Neural-network predictions (not simulated directly):

Within ML-r2SCAN+rVV10, In2BaI6 in P-1 is found to have a Young's modulus of 13.8 GPa.